Calculated results with some random noise added

Crystal, System, Theory, Pair binding energy at total charge -3 [eV]
baddeleyite-type HfO2, lutetium in place of one hafnium atom next to strontium in place of one hafnium atom, approximate HSE06, -0.24